Output of a DFT surrogate for real and hypothetical materials (not calculations).

With ML-r²SCAN+rVV10, we obtain for ordered AgIn0.5Al0.5Se2 (space group No. 82) an estimated least direct gap of 1.04 eV.
Calculations on FrAgPS3 (space group No. 12) with ML-r²SCAN+rVV10 yield a distance to the next conduction band of 0.61 eV.